Machine-learning estimates, not calculations

Task: estimate the ML-r²SCAN result for In diffusing interstitially in 4H-SiC [P6$_3$mc] (charge state 0).
Answer: migration barrier 1.97 eV

Task: estimate the surrogate HSE06 result for an Y–Be defect pair (Y$_\text{Hf}$–Be$_\text{i}$) in ferroelectric orthorhombic HfO$_2$.
Answer: E$_b$ (positive = bound) for Y$_\text{Hf}$ (q = -1) + Be$_\text{i}$ (q = -2) -> (Y$_\text{Hf}$–Be$_\text{i}$) (q = -3) 0.05 eV